# Machine-learning estimates for possibly hypothetical materials

We ran ML-r2SCAN on Ga₆Po₁₅Sr₅Zn (No. 40) and found that its hole effective mass is 0.6 m₀.